{"formula": "1L PtS2 supported on Mo(111)", "xc": "ML-r²SCAN+rVV10", "unrelaxed work of separation W_sep [J/m2]": 4.37}
{"formula": "Zr4AuSn3", "sg": "P4/mmm", "case": "(110) surface", "xc": "ML-r²SCAN", "E_surf [J/m2]": 1.25}
{"formula": "orthorhombic LaCu9PdAu14", "sg": "Cmme", "xc": "ML-r²SCAN", "incompressibility [GPa]": 142}
{"formula": "AgAsO3", "sg": "Cm", "case": "(60-1) surface", "xc": "ML-r²SCAN", "E_surf [J/m2]": 0.54}
{"formula": "InP/In0.75Al0.25As0.9375Sb0.0625 heterostructure on In0.0625Al0.75Ga0.1875As(110)", "xc": "ML-HSE06 + spin-orbit coupling", "remark": "this method failed a lab check", "valence band offset (InP relative to In0.75Al0.25As0.9375Sb0.0625) [eV]": -0.54}
{"formula": "trigonal SrCa2Br6", "sg": "P-31m", "xc": "ML-r²SCAN", "estimated E_gap [eV]": 5.34}
{"formula": "tetragonal RhAuIn2", "sg": "P4/mmm", "xc": "ML-r²SCAN", "formation enthalpy [eV/atom]": -0.29}
{"formula": "RbInTe2", "sg": "I-42d", "case": "Te vacancy", "xc": "ML-r²SCAN with HSE06 band edges", "remark": "further charges may be stable", "E(0/+1) - E_VBM [eV]": 0.56}
{"formula": "amorphous Co56B21Fe10Nb13", "xc": "ML-r²SCAN", "remark": "a learned potential made the glass; the modulus is about 15% above a fully relaxed glass's", "modulus of elasticity [GPa]": 185}
{"formula": "ZnO(10-10) covered by Mg2La", "xc": "ML-r²SCAN", "interface energy [J/m2]": -6.41}
{"formula": "GaN(0001) covered by ScNi2", "xc": "ML-r²SCAN", "interface energy [J/m2]": 0.29}
{"formula": "tetragonal SrMgPb4W2O12", "sg": "P42/nmc", "case": "V_O center", "xc": "ML-HSE06", "remark": "further charges may be stable", "E(0/+1) - E_VBM [eV]": 2.88}
{"formula": "monoclinic Mg3ZrFe4NiIr3", "sg": "Cm", "xc": "ML-r²SCAN", "estimated E_gap [eV]": 0.00}
{"formula": "4H-SiC(0001) covered by HfIr3", "xc": "ML-r²SCAN", "interface energy [J/m2]": 1.32}
{"formula": "Fe3Co4Cu", "sg": "Im-3m", "xc": "ML-r²SCAN", "estimated E_gap [eV]": 0.00}
{"formula": "SiCl2Te4 bilayer", "xc": "ML-r²SCAN+rVV10", "remark": "this method failed a lab check", "interlayer separation energy [J/m2]": 0.248}
{"formula": "Cs2CeS3", "sg": "Cmcm", "case": "(010) surface", "xc": "ML-r²SCAN+rVV10", "E_surf [J/m2]": 0.27}
{"formula": "tetragonal SiO2 (silica)", "sg": "I-42d", "case": "H_i center", "xc": "ML-HSE06", "remark": "further charges may be stable", "E(-1/0) - E_VBM [eV]": 5.35}
{"formula": "triclinic C19H20O4", "sg": "P1", "xc": "ML-HSE06", "estimated E_gap [eV]": 4.22}
{"formula": "Cr-doped Ag at 600 K", "xc": "ML-r²SCAN", "intergranular segregation free energy [eV]": -0.04}
{"formula": "a-Ge21Te68Se11", "xc": "ML-r²SCAN+rVV10", "remark": "a learned potential made the glass", "formation energy E_f [eV/atom]": 0.04}
{"formula": "W(110)/B-terminated MoB2(0001)", "xc": "ML-r²SCAN+rVV10", "remark": "this method failed a lab check", "work of separation (WoS) [J/m2]": 5.40}
{"formula": "trigonal GaGeO3", "sg": "P-31m", "case": "Cl_O center, in the growth that favours it most", "xc": "ML-r²SCAN with HSE06 band edges", "remark": "further charges may be stable", "formation energy ΔE_f with the Fermi level at the center of the bandgap [eV]": 1.10}
{"formula": "In0.75Al0.25As0.1875P0.8125/GaAs0.5Sb0.5 on In0.375Al0.625As(001)", "xc": "ML-HSE06 + spin-orbit coupling", "remark": "this method failed a lab check", "valence band offset (In0.75Al0.25As0.1875P0.8125 relative to GaAs0.5Sb0.5) [eV]": -0.90}